CdP2 [Cmc21]
functional: ML-r2SCAN
static dielectric constant: 12.1

SrTiO3–Ba0.5Pb0.5HfO3 heterointerface, coherently strained to (001)-oriented SrTiO3
functional: an ML model of a dielectric-dependent hybrid with spin–orbit coupling
remark: this method failed a lab check
hole barrier from the first layer into the second: -0.36 eV

Lu9O24Tl7(111) slab [No. 2]
functional: ML-r2SCAN
ionization potential: 6.06 eV

Al5As3S3 [No. 25], Co_Al
functional: ML-r2SCAN with HSE06 band edges
remark: further charges may be stable
transition level above valence band (+1/0): 0.21 eV